Q: What does ML-r2SCAN+rVV10 on a learned potential's paths give for Se migration by the vacancy mechanism in As2Se3 [R-3] (charge: -2, path: the easiest)?
A: The migration barrier is 0.85 eV.

Q: What does ML-HSE06 + spin-orbit coupling give for the GaSb0.5625As0.4375/Mg0.625Cd0.375Se interface on a (110) HgSe0.3125Te0.6875 substrate (remark: this method failed a lab check)?
A: The barrier height for holes going from GaAs0.4375Sb0.5625 to Cd0.375Mg0.625Se is 1.69 eV.

Q: What does ML-r2SCAN meta-GGA give for MgMn2Ag8Sb4Mo3S16 [P-4]?
A: The ε_elec from r2SCAN is 8.8.

Q: What does ML-r2SCAN meta-GGA give for Ag2GeMgS4 [#111]?
A: The ε_elec from r2SCAN is 5.79.

Q: What does ML-r2SCAN+rVV10 give for MgAl2O4 (110) on top of CuBr (110) (remark: this method failed a lab check)?
A: The separation work is 0.78 J/m².

Q: What does ML-r2SCAN+rVV10 give for Al (111) on top of Ca2Si (001) (remark: this method failed a lab check)?
A: The separation work is 1.32 J/m².

Task: estimate the ML-r2SCAN+rVV10 result for Cu4O4S2Se11V [#42].
Answer: K0 27.6 GPa

Q: What does ML-r2SCAN meta-GGA give for the Zr3Ga2/Ge (001) metal-semiconductor junction?
A: The interface energy is -0.17 J/m².

Task: estimate the ML-r2SCAN+rVV10 with HSE06 band edges result for Pd(111) on BN(0001) (layered boron nitride structure).
Answer: n-type Schottky barrier 3.57 eV

Q: What does ML-r2SCAN with HSE06 band edges give for a magnesium vacancy (VMg) in MgO4Rh2 [#62] (under the most favorable growth conditions for the defect) (remark: further charges may be stable)?
A: The defect formation energy E^f for a mid-gap Fermi level is 0.25 eV.

Task: estimate the ML-r2SCAN+rVV10 result for Cs2HgRb2Sb2 [#166].
Answer: G 4.55 GPa

Q: What does ML-r2SCAN meta-GGA give for AgAl18Au6Ca2Ti9 [#166]?
A: The predicted energy gap is 0.00 eV.

Task: estimate the ML-r2SCAN with HSE06 band edges result for N on P's site in ZnP2 [I4122] (in the growth that favours it most) (remark: further charges may be stable).
Answer: defect formation energy E^f for a mid-gap Fermi level 1.73 eV

Task: estimate the ML-r2SCAN meta-GGA result for a-Zr47Au21Y16Cu16 (at.%) (remark: a learned potential made the glass; the modulus is about 15% above a fully relaxed glass's).
Answer: elastic modulus (E) 64 GPa

Task: estimate the ML-r2SCAN meta-GGA result for La12NdNi8Sb3 [#6].
Answer: K0 53 GPa

Q: What does ML-r2SCAN+rVV10 give for ML MoS2/PtTe?
A: The unrelaxed W_sep is 0.33 J/m².